the interface of InAs0.9375Sb0.0625 with InAs0.5Sb0.5 grown on InP(001) was studied in ML-HSE06+SOC (remark: this method failed a lab check), where its valence-band edge of InAs0.9375Sb0.0625 above that of InAs0.5Sb0.5 equals -0.48 eV.
the interface of In0.1875Al0.8125P with AlAs grown on AlAs0.125P0.875(001) was studied in ML-HSE06+SOC (remark: this method failed a lab check), where its valence-band edge of In0.1875Al0.8125P above that of AlAs equals -0.51 eV.
Within ML-HSE06+SOC, the interface of In0.9375Ga0.0625As0.5P0.5 with In0.125Al0.375Ga0.5As grown on In0.5Al0.5As(001) (remark: this method failed a lab check) is found to have a valence-band edge of In0.9375Ga0.0625As0.5P0.5 above that of In0.125Al0.375Ga0.5As of -0.06 eV.
Within ML-HSE06+SOC, the interface of AlAs0.3125Sb0.6875 with AlAs grown on InAs0.75P0.25(001) (remark: this method failed a lab check) is found to have a valence-band edge of AlAs0.3125Sb0.6875 above that of AlAs of 0.35 eV.
Cd0.125Mg0.875S0.5Se0.5/Zn0.1875Mg0.8125S0.3125Se0.4375Te0.25 on MgS0.875Se0.125(001) was studied in ML-HSE06+SOC (remark: this method failed a lab check), where its valence-band edge of Cd0.125Mg0.875S0.5Se0.5 above that of Zn0.1875Mg0.8125S0.3125Se0.4375Te0.25 equals -0.94 eV.
the interface of In0.5Ga0.5As with In0.3125Al0.125Ga0.5625As0.5Sb0.5 grown on In0.375Al0.625As(001) was studied in ML-HSE06+SOC (remark: this method failed a lab check), where its valence-band edge of In0.5Ga0.5As above that of In0.3125Al0.125Ga0.5625As0.5Sb0.5 equals -0.49 eV.
Within ML-HSE06+SOC, In0.9375Al0.0625As0.1875P0.8125/Ge0.875Sn0.125 on GaAs(001) (remark: this method failed a lab check) is found to have a valence-band edge of In0.9375Al0.0625As0.1875P0.8125 above that of Ge0.875Sn0.125 of -0.99 eV.
the interface of In0.625Al0.375As0.375Sb0.625 with InAs grown on In0.125Al0.875Sb(001) was studied in ML-HSE06+SOC (remark: this method failed a lab check), where its valence-band edge of In0.625Al0.375As0.375Sb0.625 above that of InAs equals 0.19 eV.
the interface of GaAs0.25Sb0.75 with In0.8125Al0.1875As0.9375P0.0625 grown on InAs0.625P0.375(001) was studied in ML-HSE06+SOC (remark: this method failed a lab check), where its valence-band edge of GaAs0.25Sb0.75 above that of In0.8125Al0.1875As0.9375P0.0625 equals 0.63 eV.
Within ML-HSE06+SOC, the interface of In0.1875Al0.375Ga0.4375Sb with Zn0.375Mg0.625Te grown on AlSb(110) (remark: this method failed a lab check) is found to have a valence-band edge of In0.1875Al0.375Ga0.4375Sb above that of Zn0.375Mg0.625Te of 1.12 eV.
Within ML-HSE06+SOC, the interface of AlAs with In0.375Ga0.625As grown on GaAs(001) (remark: this method failed a lab check) is found to have a valence-band edge of AlAs above that of In0.375Ga0.625As of -0.72 eV.
Within ML-HSE06+SOC, the interface of Al0.75Ga0.25As with In0.8125Al0.1875P grown on InP(001) (remark: this method failed a lab check) is found to have a valence-band edge of Al0.75Ga0.25As above that of In0.8125Al0.1875P of 0.26 eV.
the interface of In0.5Ga0.5As0.1875Sb0.8125 with In0.25Al0.75As0.5Sb0.5 grown on AlAs0.125Sb0.875(001) was studied in ML-HSE06+SOC (remark: this method failed a lab check), where its valence-band edge of In0.5Ga0.5As0.1875Sb0.8125 above that of In0.25Al0.75As0.5Sb0.5 equals 0.58 eV.
Within ML-HSE06+SOC, the interface of Si0.59375Ge0.40625 with Si0.78125Ge0.21875 grown on Si0.65625Ge0.34375(001) (remark: this method failed a lab check) is found to have a valence-band edge of Si0.59375Ge0.40625 above that of Si0.78125Ge0.21875 of 0.14 eV.
the interface of In0.8125Al0.1875As with Cd0.6875Mg0.3125Te grown on CdTe(001) was studied in ML-HSE06+SOC (remark: this method failed a lab check), where its valence-band edge of In0.8125Al0.1875As above that of Cd0.6875Mg0.3125Te equals 0.52 eV.
the interface of In0.125Al0.6875Ga0.1875As with Hg0.375Zn0.625Se grown on InAs(001) was studied in ML-HSE06+SOC (remark: this method failed a lab check), where its valence-band edge of In0.125Al0.6875Ga0.1875As above that of Hg0.375Zn0.625Se equals 0.29 eV.
Within ML-HSE06+SOC, the interface of In0.25Ga0.75As with Al0.75Ga0.25As grown on GaAs(001) (remark: this method failed a lab check) is found to have a valence-band edge of In0.25Ga0.75As above that of Al0.75Ga0.25As of 0.53 eV.
the interface of In0.5Ga0.5P with AlAs grown on In0.375Ga0.625As(001) was studied in ML-HSE06+SOC (remark: this method failed a lab check), where its valence-band edge of In0.5Ga0.5P above that of AlAs equals 0.12 eV.
Within ML-HSE06+SOC, the interface of InSb with AlAs0.125Sb0.875 grown on In0.84Al0.16As(001) (remark: this method failed a lab check) is found to have a valence-band edge of InSb above that of AlAs0.125Sb0.875 of 0.84 eV.
Within ML-HSE06+SOC, Zn0.5625Mg0.4375S0.8125Te0.1875/ZnSe0.8125Te0.1875 on Si0.5Ge0.5(001) (remark: this method failed a lab check) is found to have a valence-band edge of Zn0.5625Mg0.4375S0.8125Te0.1875 above that of ZnSe0.8125Te0.1875 of -0.57 eV.
Within ML-HSE06+SOC, Al0.75Ga0.25N/In0.0625Ga0.9375N on In0.375Ga0.625N(0001) (remark: this method failed a lab check) is found to have a valence-band edge of Al0.75Ga0.25N above that of In0.0625Ga0.9375N of -0.29 eV.
Within ML-HSE06+SOC, the interface of In0.4375Ga0.5625As with In0.9375Ga0.0625P grown on In0.5Al0.5As(001) (remark: this method failed a lab check) is found to have a valence-band edge of In0.4375Ga0.5625As above that of In0.9375Ga0.0625P of 0.43 eV.
Within ML-HSE06+SOC, the interface of In0.0625Al0.9375As0.25Sb0.75 with AlAs0.25Sb0.75 grown on In0.77Ga0.23As(001) (remark: this method failed a lab check) is found to have a valence-band edge of In0.0625Al0.9375As0.25Sb0.75 above that of AlAs0.25Sb0.75 of 0.05 eV.
Within ML-HSE06+SOC, the interface of InP with In0.0625Ga0.9375As grown on GaP(110) (remark: this method failed a lab check) is found to have a valence-band edge of InP above that of In0.0625Ga0.9375As of -0.28 eV.
Within ML-HSE06+SOC, GaSb/In0.75Al0.25P on InP(001) (remark: this method failed a lab check) is found to have a valence-band edge of GaSb above that of In0.75Al0.25P of 1.32 eV.
the interface of AlAs0.8125Sb0.1875 with Al0.9375Ga0.0625P0.625Sb0.375 grown on GaAs(001) was studied in ML-HSE06+SOC (remark: this method failed a lab check), where its valence-band edge of AlAs0.8125Sb0.1875 above that of Al0.9375Ga0.0625P0.625Sb0.375 equals -0.15 eV.
ZnTe/Al0.125Ga0.875Sb on GaSb(001) was studied in ML-HSE06+SOC (remark: this method failed a lab check), where its valence-band edge of ZnTe above that of Al0.125Ga0.875Sb equals -0.68 eV.
Within ML-HSE06+SOC, the interface of In0.6875Ga0.3125As with In0.5Al0.25Ga0.25As grown on In0.375Al0.625As(001) (remark: this method failed a lab check) is found to have a valence-band edge of In0.6875Ga0.3125As above that of In0.5Al0.25Ga0.25As of 0.21 eV.
Within ML-HSE06+SOC, In0.5Ga0.5As/In0.125Al0.375Ga0.5As on Ge(110) (remark: this method failed a lab check) is found to have a valence-band edge of In0.5Ga0.5As above that of In0.125Al0.375Ga0.5As of 0.36 eV.
In0.5Al0.25Ga0.25Sb/In0.875Ga0.125As0.5P0.5 on Ge(001) was studied in ML-HSE06+SOC (remark: this method failed a lab check), where its valence-band edge of In0.5Al0.25Ga0.25Sb above that of In0.875Ga0.125As0.5P0.5 equals 1.17 eV.
the interface of Hg0.5Zn0.5S0.0625Se0.4375Te0.5 with GaAs0.0625Sb0.9375 grown on InAs(001) was studied in ML-HSE06+SOC (remark: this method failed a lab check), where its valence-band edge of Hg0.5Zn0.5S0.0625Se0.4375Te0.5 above that of GaAs0.0625Sb0.9375 equals -0.62 eV.
the interface of Al0.3125Ga0.6875Sb with In0.3125Al0.6875Sb grown on GaAs(001) was studied in ML-HSE06+SOC (remark: this method failed a lab check), where its valence-band edge of Al0.3125Ga0.6875Sb above that of In0.3125Al0.6875Sb equals 0.08 eV.